Compound & Space group & Method & Lowest plasma frequency ω$_p$ [eV] \\
\hline
ZrGaP$_2$Pt$_{14}$ & P4/mmm & ML-DFT-r2SCAN & 2.4 \\